Machine-learning estimates, not calculations

1. zincblende gallium antimonide (F-43m, cubic), Mo_Ga-Cr_i associate: surrogate HSE (remark: shallow levels aren't counted) transition level above valence band (+1/0) 0.45 eV